Task: estimate the ML-r2SCAN meta-GGA result for La<sub>13</sub>YMg<sub>3</sub>Si<sub>4</sub>Rh<sub>6</sub> (space group No. 123).
Answer: bulk modulus K 58 GPa